ZnY₂Te₄ (Fd-3m, no. 227)
functional: ML-r2SCAN+rVV10
density: 5.47 g/cm³

AsPO₃ (P2₁, no. 4)
functional: ML-r2SCAN+rVV10
density: 3.41 g/cm³

Ag₂MgTe₂ (R-3m, no. 166)
functional: ML-optB86b-vdW
density: 6.73 g/cm³

CaNiO₂ (Cmcm, no. 63)
functional: ML-r²SCAN
density: 4.64 g/cm³

KCo(SeO4)2 (P-1)
functional: ML-r2SCAN+U+rVV10
density: 3.79 g/cm³

HgH₂₅C₁₆ClO₇ (P2/m, no. 10)
functional: ML-r2SCAN+rVV10
density: 2.14 g/cm³

Ba₃Au₂Y₂ (Immm, no. 71)
functional: ML-r²SCAN
density: 6.09 g/cm³

Ba₂IrH₆ (Fm-3m, no. 225)
functional: ML-r2SCAN+rVV10
density: 5.98 g/cm³